# Estimates from a network trained on simulations (not calculations)

Cu(111) on a TlBr(110) substrate
functional: ML-r²SCAN+rVV10 with HSE06 band edges
remark: this method failed a lab check
barrier height Φ_Bn: 0.10 eV

Te0.59Ge0.27Ga0.14 glass
functional: ML-r²SCAN+rVV10
remark: a learned potential made the glass
density: 5.38 g cm⁻³

Na3Te2Br [R-3c]
functional: ML-r²SCAN+rVV10
estimated energy band gap: 1.26 eV

CsNaCaSbAs2 [C2/m]
functional: ML-r²SCAN+rVV10
electron effective mass: 0.54 mₑ

Bi(01-12)/single-layer Bi2Te3 junction
functional: ML-r²SCAN+rVV10
ideal work of separation (unrelaxed): 0.35 J/m^2

K2O(111)/RbF(100) heterojunction
functional: ML-r²SCAN+rVV10 with HSE06 band edges
band offset VBM(K2O) − VBM(RbF): 4.56 eV

RuSb2(010)/SrMg2Bi2(10-11) heterojunction
functional: ML-r²SCAN+rVV10 with HSE06 band edges
band offset VBM(RuSb2) − VBM(SrMg2Bi2): -0.78 eV

Ta4Pd3PtRh8 [P4/mmm], (110) slab
functional: ML-DFT-r2SCAN
work function Φ: 4.42 eV

Sb [R-3m], dilute In solute
functional: ML-r²SCAN+rVV10
solution energy relative to the elemental solute: 0.12 eV

Al0.78Bi0.19Ta0.03O1.53 glass
functional: ML-DFT-r2SCAN
remark: a learned potential made the glass
ε(0): 12.0

amorphous Fe65P20W15
functional: ML-DFT-r2SCAN
remark: a learned potential made the glass
density: 9.40 g cm⁻³

silver diphosphide [P21/c], point defect V_Ag
functional: ML-r²SCAN with HSE06 band edges
remark: further charges may be stable
acceptor ionization energy (-/0): 0.00 eV